Machine-learning estimates, not calculations

formula & method & work of separation [J/m^2] \\
\hline
TbZn(111) [Pm-3m] on top of Cs(111) [Im-3m] & ML-r²SCAN+rVV10 & 0.84 \\